Surrogate-model predictions

| crystal | symmetry | case | functional | result |
|---|---|---|---|---|
| alpha-calcium fluoride | - | silicon-vacancy pair (Si_{Ca}–V_{F}) | ML-HSE06 | pairing energy (neutral defects, positive if bound) 1.09 eV |
| gallium(III) nitride (GaN) | - | zinc-oxygen pair (Zn_{Ga}–O_{i}) | ML-HSE06 | pairing energy ((Zn_{Ga}-O_{i}) (q = 0) from Zn_{Ga} (q = -1) + O_{i} (q = +1), positive if bound) 1.03 eV |
| HfO2 | Pca21 | Nb on Hf's site next to Te on O's site | ML-estimated HSE06 | pairing energy ((Nb_{Hf}-Te_{O}) (q = -2) from Nb_{Hf} (q = -2) + Te_{O} (q = 0), positive if bound) 1.23 eV |
| zinc-blende CdTe | F-43m | Hf on Cd's site next to a vacancy of Te | surrogate HSE06 | pairing energy (neutral defects, positive if bound) 0.56 eV |
| zinc(II) oxide (ZnO) | - | niobium-vacancy pair (Nb_{Zn}–V_{O}) | ML-predicted HSE06 | pairing energy ((Nb_{Zn}-V_{O}) (q = +2) from Nb_{Zn} (q = +2) + V_{O} (q = 0), positive if bound) 0.08 eV |
| CuAu-I ordered GaInAs2 | P-4m2, #115 | aluminum-hafnium pair (Al_{In}–Hf_{In}), an ordered alloy | ML-HSE06 | pairing energy ((Al_{In}-Hf_{In}) (q = +1) from Al_{In} (q = 0) + Hf_{In} (q = +1), positive if bound) -0.05 eV |
| germanium (Ge) | - | cobalt-phosphorus pair (Co_{Ge}–P_{Ge}) | estimated HSE06 | pairing energy ((Co_{Ge}-P_{Ge}) (q = 0) from Co_{Ge} (q = -1) + P_{Ge} (q = +1), positive if bound) 0.65 eV |
| C | Fd-3m | vacancy of C next to interstitial Cu | estimated HSE06 | pairing energy ((V_{C}-Cu_{i}) (q = -1) from V_{C} (q = -1) + Cu_{i} (q = 0), positive if bound) 6.83 eV |
| silicon (Si) | - | silver-cobalt pair (Ag_{Si}–Co_{i}) | surrogate HSE06 | pairing energy (neutral defects, positive if bound) 1.4 eV |
| alpha-aluminum oxide | - | tin-hydrogen pair (Sn_{Al}–H_{i}) | surrogate HSE06 | pairing energy ((Sn_{Al}-H_{i}) (q = -2) from Sn_{Al} (q = -1) + H_{i} (q = -1), positive if bound) 0.3 eV |
| aluminum nitride (AlN) | - | arsenic-gallium pair (As_{N}–Ga_{Al}) | surrogate HSE06 | pairing energy (p-type limit, EF = Ev, positive if bound) 0.4 eV |
| zincblende zinc sulphide | F-43m, #216 | lithium-nickel pair (Li_{Zn}–Ni_{i}) | ML-predicted HSE06 | pairing energy (neutral defects, positive if bound) 2.26 eV |
| hexagonal boron nitride | - | nitrogen-phosphorus pair (N_{B}–P_{B}) | ML-HSE06 | pairing energy ((N_{B}-P_{B}) (q = +1) from N_{B} (q = 0) + P_{B} (q = +1), positive if bound) 1.21 eV |
| 2H-tungsten diselenide | - | boron-nitrogen pair (B_{W}–N_{Se}) | surrogate HSE06 | pairing energy ((B_{W}-N_{Se}) (q = -1) from B_{W} (q = -1) + N_{Se} (q = 0), positive if bound) -0.21 eV |
| zincblende SiGe | - | carbon-carbon pair (C_{Si}–C_{i}), an ordered alloy | estimated HSE06 | pairing energy ((C_{Si}-C_{i}) (q = -1) from C_{Si} (q = 0) + C_{i} (q = -1), positive if bound) 1.3 eV |
| IGZO (InGaZnO4) | P2/m, #10 | arsenic-beryllium pair (As_{O}–Be_{Ga}), an ordered alloy | ML-estimated HSE06 | pairing energy ((As_{O}-Be_{Ga}) (q = -1) from As_{O} (q = 0) + Be_{Ga} (q = -1), positive if bound) 0.55 eV |
| zinc(II) selenide (ZnSe) | - | iron-nitrogen pair (Fe_{i}–N_{i}) | ML-HSE06 | pairing energy ((Fe_{i}-N_{i}) (q = +1) from Fe_{i} (q = +1) + N_{i} (q = 0), positive if bound) 1.25 eV |
| 4H-SiC | P63mc | Be on Si's site next to interstitial Fe | surrogate HSE06 | pairing energy ((Be_{Si}-Fe_{i}) (q = -1) from Be_{Si} (q = -2) + Fe_{i} (q = +1), positive if bound) 2.04 eV |
| HfZrO4 | Pc | In on Zr's site next to interstitial C, an ordered alloy | ML-estimated HSE06 | pairing energy ((In_{Zr}-C_{i}) (q = -1) from In_{Zr} (q = -1) + C_{i} (q = 0), positive if bound) 0.32 eV |
| monoclinic zirconium dioxide | - | lutetium-zinc pair (Lu_{Zr}–Zn_{Zr}) | estimated HSE06 | pairing energy (n-type limit, EF = Ec, positive if bound) -0.22 eV |
| alpha-quartz silicon dioxide | P3_221, #154 | magnesium-scandium pair (Mg_{Si}–Sc_{Si}) | ML-estimated HSE06 | pairing energy ((Mg_{Si}-Sc_{Si}) (q = -2) from Mg_{Si} (q = -1) + Sc_{Si} (q = -1), positive if bound) -0.18 eV |
| cuprite copper(I) oxide | - | aluminum-calcium pair (Al_{Cu}–Ca_{Cu}) | ML-HSE06 | pairing energy ((Al_{Cu}-Ca_{Cu}) (q = +1) from Al_{Cu} (q = 0) + Ca_{Cu} (q = +1), positive if bound) 0.33 eV |
| 2H-molybdenum disulphide | P6_3/mmc, #194 | potassium-rhenium pair (K_{Mo}–Re_{Mo}) | ML-estimated HSE06 | pairing energy ((K_{Mo}-Re_{Mo}) (q = -1) from K_{Mo} (q = -2) + Re_{Mo} (q = +1), positive if bound) 1.16 eV |
| A-type lanthana | - | beryllium-silicon pair (Be_{La}–Si_{La}) | ML-HSE06 | pairing energy ((Be_{La}-Si_{La}) (q = -4) from Be_{La} (q = -3) + Si_{La} (q = -1), positive if bound) 0.51 eV |